Estimates, from a fitted model

# ML-estimated electron work function [electron-volts]; ML-estimated Debye characteristic temperature [K]; ML-estimated elastic modulus [GPa]; ML-estimated ΔH_f [eV/atom]; ML-estimated melting point [K]
PSe2: 5.03 157 23.3 -0.16 663
GaBaSrSiN: 2.50 286 80 -0.69 1358
Nb₀.₈Ni₀.₂: 4.12 313 162 -0.09 1723
W₀.₂₅Hf₀.₇₅C: 3.83 556 463 -0.87 3681
Sc₃Si: 3.23 423 117 -0.62 1867
Cr(GaS2)3: 5.19 300 66 -0.92 1401
SnZnO₂: 4.96 281 69 -1.55 1205
FeO₄: 6.37 224 21.0 -0.49 271
Rb₂SI₆: 4.93 113 16.2 -0.68 719